AgGdS2 (space group Pmc21), at 300 K; ML-r²SCAN+rVV10; κ_L (isotopically pure) 1.05 W m⁻¹ K⁻¹
SiGe(110) covered by Cr3B4; ML-r²SCAN with HSE06 band edges (remark: this method failed a lab check); electron injection barrier 0.64 eV
CoNi3Si2 (space group P-62m), (10-10) surface; ML-r2SCAN; workfunction 4.85 eV
orthorhombic ScO(NO3) (space group Pnma, orthorhombic), (101) face; ML-r2SCAN; ionisation energy 7.81 eV
In0.75Ga0.25As0.875P0.125/InAsP (P fraction 0.5) heterojunction (substrate: InP(001)); ML-HSE06 + SOC (remark: this method failed a lab check); CBM of InAs0.5P0.5 relative to In0.75Ga0.25As0.875P0.125 0.13 eV
orthorhombic barium calcium silicide (BaCaSi) (space group Pnma, orthorhombic), neutral Ca-site vacancy (V_Ca), Ca-rich limit; ML-r2SCAN; E_f 2.41 eV
amorphous Ge–Si–Te–Se (29 at.% Ge, 10 at.% Si, 32 at.% Te and 29 at.% Se); ML-r²SCAN+D3 (remark: a learned potential made the glass); predicted electronic band gap ignoring tail states 1.25 eV
monoclinic dysprosium protactinium carbide (DyPaC2) (space group P2/m, monoclinic), (101) face; ML-r2SCAN; specific surface energy 1.29 J m⁻²
amorphous Si62Mg25Sc13 oxynitride with 21% N; ML-HSE06 (remark: a learned potential made the glass); predicted electronic gap counting tail states 4.50 eV
diamond(111) covered by Zr3Cu4Si2; ML-r2SCAN; specific interface energy γ_i 2.77 J m⁻²
tetragonal LaAg16Ga8Al7Se32 (space group P-4, tetragonal); ML-HSEsol; formation energy -0.69 eV per atom
film of CaMoO4(001) on SiO2(110) (I-42d); ML-r²SCAN+rVV10 (remark: this method failed a lab check); separation work 1.87 J m⁻²
hexagonal C(0001) on KN3(112); ML-r²SCAN+rVV10 with HSE06 band edges (remark: this method failed a lab check); electron injection barrier 4.43 eV
Rb2Zn3O4 (space group C2/c), Br on O's site; ML-DD-RSH-CAM (remark: further charges may be stable); (+/0) level relative to the valence band maximum 4.61 eV
triclinic iron titanium oxide (Fe2Ti3O7) (space group P-1, triclinic), (110) face; ML-RPBE; RPBE-calculated chlorine adsorption energy ΔE_Cl* -1.55 eV
amorphous Si60Ta40 oxide; an ML model of a learned potential; ρ_mass 4.07 g cm⁻³